Surrogate-model predictions

[ML-r2SCAN+rVV10] Pnma NiGe(101)/P2₁/c La₂SiO₅(100) junction (remark: this method failed a lab check: work of separation): work of separation = 1 J/m²
[ML-r2SCAN+rVV10] P6/mmm YbSi₂(11-20)/Pm-3m FeNi₃(110) junction: work of separation = 4 J/m²
[ML-r2SCAN+rVV10] R-3m As(0001)/R-3m NiCl₂(0001) junction (remark: this method failed a lab check: work of separation): work of separation = 0.2 J/m²
[ML-r2SCAN+rVV10] R-3m PdCoO₂(0001)/Pnma CaSc₂O₄(001) junction (remark: this method failed a lab check: work of separation): work of separation = 2 J/m²
[ML-r2SCAN+rVV10] R-3m MgB9N(0001) on F-43m InSb(111)A: work of separation = 1 J/m²
[ML-r2SCAN+rVV10] Immm Ti₃B₄(001)/I4₁/amd ScVO₄(100) junction (remark: this method failed a lab check: work of separation): work of separation = 2.2 J/m²
[ML-r2SCAN+rVV10] Pb(001) bonded to CaF₂(110) (remark: this method failed a lab check: a work of adhesion's change between two substrates): work of separation = 0.3 J/m²
[ML-r2SCAN+rVV10] Pm-3m YAg(100)/P6₃/mmc WSe₂(0001) junction (remark: this method failed a lab check: work of separation): work of separation = 1.3 J/m²
[ML-r2SCAN+rVV10] I4₁/amd Sn(101)/Fddd TiGe₂(001) junction: work of separation = 1.6 J/m²
[ML-r2SCAN+rVV10] R3m InSe(0001)/P-3m1 BaMg₂Sb₂(0001) junction: work of separation = 0.3 J/m²
[ML-r2SCAN+rVV10] I4/mmm Sr₄As₂O(001)/R-3m GaGeTe(0001) junction: work of separation = 0.4 J/m²
[ML-r2SCAN+rVV10] Fd-3m ZrW₂(100)/P6₃/mmc La(0001) junction: work of separation = 3.2 J/m²
[ML-r2SCAN+rVV10] Fm-3m Al(111)/Pm-3n Nb₃Te(110) junction: work of separation = 4.5 J/m²
[ML-r2SCAN+rVV10] P6/mmm FeSn(0001)/Fm-3m CaF₂(111) junction (remark: this method failed a lab check: work of separation): work of separation = 0.3 J/m²
[ML-r2SCAN+rVV10] Pm-3m NiAl(110)/Cmcm HfGe₂(010) junction: work of separation = 2.8 J/m²
[ML-r2SCAN+rVV10] Pm-3m Ti₃InN(100)/Pm-3m ScAl₃(111) junction: work of separation = 2.7 J/m²
[ML-r2SCAN+rVV10] P2/c YTaO₄(001)/Pcca BiGaO₃(001) junction: work of separation = 1.4 J/m²
[ML-r2SCAN+rVV10] I4/mmm ZrH₂(101)/P-62m TaN(11-20) junction: work of separation = 3 J/m²
[ML-r2SCAN+rVV10] Ir(001) bonded to IrSi(011) (remark: this method has passed no lab check, and failed one on pairs that react): work of separation = 4.5 J/m²
[ML-r2SCAN+rVV10] Fd-3m C(110)/P-3m1 Nd₂O₂Se(0001) junction: work of separation = 1.7 J/m²
[ML-r2SCAN+rVV10] Pnma Ir2Si(100) on P4/nmm ThOS(001) (remark: this method failed a lab check: work of separation): work of separation = 1.9 J/m²
[ML-r2SCAN+rVV10] R-3c Al2O3(0001) on F-43m CdTe(111)B: work of separation = 0.9 J/m²
[ML-r2SCAN+rVV10] I-42d ZnSnSb₂(110)/I-42d AgGaTe₂(110) junction: work of separation = 1 J/m²
[ML-r2SCAN+rVV10] Fm-3m Co₂FeAl(110)/Pm-3m MgAu(111) junction: work of separation = 2.6 J/m²
[ML-r2SCAN+rVV10] P6₃/mmc Ti₂GaC(0001)/Pbcn W₂C(010) junction: work of separation = 5.2 J/m²
[ML-r2SCAN+rVV10] P2₁/c Pt₅Se₄(001)/I-42d CuInSe₂(110) junction (remark: this method failed a lab check: work of separation): work of separation = 0.6 J/m²
[ML-r2SCAN+rVV10] P4/mmm NbIr(101)/P6₂22 NbGe₂(10-11) junction: work of separation = 3.6 J/m²
[ML-r2SCAN+rVV10] C2/c Cu₆Sn₅(001)/Pnma GdGaO₃(100) junction (remark: this method failed a lab check: work of separation): work of separation = 1 J/m²
[ML-r2SCAN+rVV10] Pm-3m YAg(111)/Pnma TiB(001) junction: work of separation = 2.9 J/m²
[ML-r2SCAN+rVV10] Cmcm NbB(001)/Fm-3m K₂PdCl₆(111) junction (remark: this method failed a lab check: work of separation): work of separation = 1.7 J/m²
[ML-r2SCAN+rVV10] Cmc21 Cs2Se3(010) on P-3m1 MgI2(01-11): work of separation = 0.2 J/m²
[ML-r2SCAN+rVV10] Pnnm NiSb₂(010)/Fd-3m YRh₂(110) junction: work of separation = 2.7 J/m²